Rough figures, taken from calculations and perturbed at random

cadmium telluride (CdTe), vacancy–bromine complex (Vac_Cd–Br_Te) by approximate HSE06 hybrid DFT → binding energy (positive if they attract) (Br_Te(+1) + v_Cd(-2) → Br_Te–v_Cd(-1)) 0.59 eV
beta-silicon nitride, phosphorus–carbon complex (P_Si–C_N) by approximate HSE06 hybrid DFT → binding energy (positive if they attract) (Fermi level at the valence band's top) 0.43 eV
h-boron nitride, beryllium–beryllium complex (Be_B–Be_B) by approximate HSE06 hybrid DFT → binding energy (positive if they attract) (Be_B(0) + Be_B(0) + h⁺ → Be_B–Be_B(+1)) 0.65 eV
wurtzite ZnO (space group P63mc), Cu on Zn's site next to In on Zn's site by approximate HSE06 hybrid DFT → binding energy (positive if they attract) (Cu_Zn(0) + In_Zn(+1) + e⁻ → Cu_Zn–In_Zn(0)) 0.48 eV
β-Ga2O3 (space group C2/m), In on Ga's site next to Ti on Ga's site by approximate HSE06 hybrid DFT → binding energy (positive if they attract) (In_Ga(0) + Ti_Ga(+1) → In_Ga–Ti_Ga(+1)) -0.26 eV
alpha-alumina, lanthanum–carbon complex (La_Al–C_Al) by approximate HSE06 hybrid DFT (remark: C_Al–La_Al(-4) has rearranged away from the named sites; the host may rearrange around C_Al–La_Al(-4); C_Al–La_Al(-4) may not be converged; the host may rearrange around C_Al(-3)) → binding energy (positive if they attract) (C_Al(-3) + La_Al(0) + e⁻ → C_Al–La_Al(-4)) 2.62 eV
HfO2 (space group Pca21), Ti on Hf's site next to a vacancy of Hf by approximate HSE06 hybrid DFT (remark: Ti_Hf–v_Hf(-4) may not be converged; Ti_Hf–v_Hf can rearrange into a lower defect; v_Hf(-4) may not be converged; v_Hf can rearrange into a lower defect) → binding energy (positive if they attract) (Ti_Hf(0) + v_Hf(-4) → Ti_Hf–v_Hf(-4)) 0.7 eV
2H-tungsten diselenide, phosphorus–nitrogen complex (P_Se–N_Se) by approximate HSE06 hybrid DFT (remark: N_Se–P_Se(-2) has its parts in two layers) → binding energy (positive if they attract) (N_Se(-1) + P_Se(-1) → N_Se–P_Se(-2)) -0.17 eV
4H-silicon carbide, magnesium–boron complex (Mg_Si–B_Si) by approximate HSE06 hybrid DFT (remark: B_Si–Mg_Si can rearrange into a lower defect) → binding energy (positive if they attract) (B_Si(-1) + Mg_Si(-1) → B_Si–Mg_Si(-2)) 0.08 eV
diamond cubic Si (space group Fd-3m), Au on Si's site next to interstitial Li by approximate HSE06 hybrid DFT → binding energy (positive if they attract) (Au_Si(-1) + Li_i(+1) + e⁻ → Au_Si–Li_i(-1)) 1.09 eV
aluminum arsenide (AlAs), oxygen–oxygen complex (O_As–O_As) by approximate HSE06 hybrid DFT (remark: the host may rearrange around O_As–O_As(0)) → binding energy (positive if they attract) (between neutral defects) 1.84 eV
wurtzite AlN (space group P63mc), Li on Al's site next to Zn on Al's site by approximate HSE06 hybrid DFT → binding energy (positive if they attract) (Li_Al(-1) + Zn_Al(-1) → Li_Al–Zn_Al(-2)) -0.05 eV